Rough figures, taken from calculations and perturbed at random.

We consider YOBr/GeBi2Te4 bilayer, for which the approximate r2SCAN+rVV10 with HSE06 band edges conduction band discontinuity ΔE_c (positive if higher in YOBr) is about 2.00 eV.
Evaluating the metastable (−/2−) CTL below the CBM for the Sc-Sc pair (ScHf–ScHf) in ferroelectric orthorhombic HfO2 with approximate HSE06 gives 4.92 eV.
At the approximate r2SCAN level, the energy at the Ge site in bulk Si0.25Ge0.75 relative to the main interface site for substitutional As on Ge or Si sites at the Ge/Si0.25Ge0.75(001) interface (incorporated dose: 1.59x10^14 at/cm2) (remark: the alloy is an ordered stand-in) is 0.02 eV.
For a system consisting of Li on Ga's site next to Zn on Ga's site in wurtzite GaN (P63mc), the approximate HSE06 (2−/3−) CTL above the VBM is 1.77 eV.
Approximate r2SCAN+rVV10 with HSE06 band edges | P21/m Bi2In4S9(101) on R-3m RbDyS2(0001) (remark: 4f levels left out) | valence band discontinuity ΔE_v (positive if higher in Bi2In4S9) | -0.71 eV
Approximate r2SCAN predicts the energy of the highest-lying transition state in which the impurity atom moves for vacancy-assisted diffusion of substitutional O on N sites in rock-salt ZrN (Fm-3m) to be about 2.40 eV.
Our approximate dielectric-dependent hybrid + SOC estimate of the valence band discontinuity ΔE_v (positive if higher in SrSn0.5Ti0.5O3) for the SrTi0.5Sn0.5O3/Pb0.5Sr0.5TiO3 interface, (001) orientation, at the in-plane lattice constant of KTaO3 is about -1.51 eV.
In approximate HSE06, the complex binding energy (isolated defects minus complex) for neutral defects associated with the As-Zn pair (AsN–ZnGa) in wurtzite GaN (remark: As_N–Zn_Ga can rearrange into a lower defect) is about 1.4 eV.
If approximate r2SCAN is used for a crystalline HfNbN2 electrode on a-HfO2, with 7 interfacial O atoms per nm² (remark: a learned potential made the glass), the resulting unrelaxed W_sep is 4.85 J/m².
The approximate HSE06 complex binding energy (isolated defects minus complex) for neutral defects for the Si-Zn pair (SiAs–ZnGa) in cubic GaAs is 0.63 eV.
The approximate HSE06 number for the segregation energy from bulk GaN of interstitial F at the In0.25Ga0.75N/GaN(0001) interface (incorporated dose: 2.85x10^14 at/cm2) is about -0.65 eV.
Based on approximate HSE06, the metastable (2+/+) CTL below the CBM for the O-O pair (OAs–OAs) in zinc-blende GaAs (F-43m) is estimated at 0.79 eV.
We consider Co_i diffusion in β-Ga2O3 (C2/m, 3+ charge state) (remark: r2SCAN's barrier changed by -0.31 eV from the smaller supercell to the larger, so it may not be converged in the cell's size; At the highest saddle the closed shell isn't the lowest electronic state; If the spin changes on the way, to 4 unpaired electrons, the barrier in r2SCAN in the smaller cell could be as low as 1.05 eV; In r2SCAN, in the smaller cell, this record's own spin lies at only 0.96 eV at the highest saddle of the path with 4 unpaired electrons; If the spin changes on the way, to 2 unpaired electrons, the barrier in r2SCAN could be as low as 0.83 eV; If the spin changes on the way, to 2 unpaired electrons, the barrier in HSE06 could be as low as 0.78 eV; In r2SCAN, in the smaller cell, this record's own spin lies at only 0.80 eV at the highest saddle of the path with 2 unpaired electrons), for which the approximate r2SCAN [0 1 0] migration barrier is about 2.05 eV.
